Properties predicted by machine learning (not simulated directly).

ML-r2SCAN+U gives Fe4DyCsO7 (P21) a ΔE to next CB (same spin) of 0.0 eV.
ML-r2SCAN gives NdVAl4 (R3m) a ⟨ε2^inter⟩ (800–2500 nm) of 31.
ML-r2SCAN predicts that Y3Ag4Al2 (C2/m) has a T_lum (film thickness 10 nm) of 42 %.
ML-r2SCAN predicts that Ag2LaPtO6 (P21/c) has a minimum unscreened plasma frequency of 0.7 eV.
ML-r2SCAN predicts that Ir4Ga3Si (Pm) has a Fermi-level density of states g(EF) in the presence of SOC of 0.31 per eV per atom.
ML-r2SCAN shifted to the HSE06 gap+SOC predicts that RbNa2I3 (Immm) has a long-wavelength birefringence of 0.007.
ML-r2SCAN predicts that a neutral vacancy on the N sublattice (VN) in Al3Sc4Y2N3 (C2/c) (N-rich) has a net magnetic moment change Δμ of 0.0 μB.
ML-r2SCAN predicts that BaGeAsP (Cc) has a Debye characteristic temperature from the first moment of the phonon spectrum of 311 K.